amorphous Ge23As4Se62S11 by ML-r²SCAN+D3 (remark: a learned potential made the glass) → form. energy -0.13 eV atom⁻¹
AlAs–In$_{0.8125}$Al$_{0.1875}$As$_{0.6875}$P$_{0.3125}$ heterointerface, pseudomorphic on InP(001) by ML-HSE06 + SOC (remark: this method failed a lab check) → VBM of AlAs relative to In$_{0.8125}$Al$_{0.1875}$As$_{0.6875}$P$_{0.3125}$ -0.20 eV
YCoAg (Cmcm) by ML-r2SCAN meta-GGA → heat of formation -0.14 eV atom⁻¹
P21/c TaON(100) on I-42d CuGaS2(110) by ML-r²SCAN+rVV10 with HSE06 band edges → VBM of TaON relative to CuGaS$_2$ -1.87 eV
YAg$_7$In$_5$ (Imm2) by ML-r2SCAN meta-GGA → free-carrier plasma frequency 4.37 eV
Al18Zn3Ga15FePd (P3m1), Al and Ga on each other's sites, charge: 0 by ML-r2SCAN meta-GGA → ΔE for site exchange of a nearby atom pair -0.19 eV
In0.5Ga0.5Sb/Al0.4375Ga0.5625Sb on GaSb(001) by ML-HSE06 + SOC (remark: this method failed a lab check) → VBM of In$_{0.5}$Ga$_{0.5}$Sb relative to Al$_{0.4375}$Ga$_{0.5625}$Sb 0.35 eV
La$_6$IrRuO$_{12}$ (P$\bar{1}$) by ML-r²SCAN and HSE06 → static relative permittivity 21.2
aluminum (P6$_3$/mmc), dilute Ag impurity by ML-r2SCAN meta-GGA → impurity solution energy relative to its pure element 0.28 eV
monolayer SnO on Td-MoTe2 by ML-r²SCAN+rVV10 with HSE06 band edges (remark: this method failed a lab check) → n-type Schottky barrier height 2.51 eV
amorphous SiO2/HfO2 with an oxide layer of 75% Ac and 25% Rb by ML-r2SCAN meta-GGA (remark: a learned potential made the glass; this method failed a lab check; the HfO2 is largely crystalline) → Vth change -0.961 V
cubic TmIn$_3$ (100) contact to cubic HoN (100) by ML-r²SCAN+rVV10 with HSE06 band edges (remark: this method failed a lab check; 4f levels left out) → n-type Schottky barrier height -0.33 eV
amorphous Al75Sb14Ti11 oxide by ML-r2SCAN meta-GGA (remark: a learned potential made the glass) → ε(0) 10.9
Ba$_4$Cd(CN$_2$)$_4$F$_2$ (P2$_1$/c) by ML-r2SCAN meta-GGA → electron effective mass m* 1.54 m0
Ag$_{14}$GeMg (Amm2) by ML-r2SCAN meta-GGA → free-carrier plasma frequency 5.99 eV
MgAuIn (Pnma), Au and In on each other's sites, charge: 0 by ML-r2SCAN meta-GGA → ΔE for site exchange of a nearby atom pair 0.83 eV